Surrogate-model predictions for known or invented materials (not first-principles results)

compound  symmetry  theory  remark  result
LaSbTe glass (atomic ratio La:Sb:Te = 35:25:40)  -  ML-r2SCAN+rVV10  a learned potential made the glass  Young's modulus 39 GPa
Al$_{13.7}$Ta$_{11.2}$La$_9$Mg$_{2.2}$O$_{64}$ glass  -  ML-r2SCAN+rVV10  a learned potential made the glass  formation energy -3.3 eV atom⁻¹
TiC on β-Ga2O3(010)  -  ML-r2SCAN with HSE06 band edges  this method failed a lab check  electron injection barrier 0.2 eV
As2 Ce3 In6 Rb6 Se18 Sn3  P2/m, monoclinic  ML-r2SCAN+rVV10  -  elastic shear modulus 21 GPa